Learned estimates of DFT results for possibly hypothetical materials:

CeAlS3 (110) (Pna21) by ML-DFT (r2SCAN) → mean in-plane tensile surface stress 0.6 N/m
NiRh2Zn (Fm-3m) by ML-DFT (r2SCAN) → bulk-to-shear modulus ratio 2.5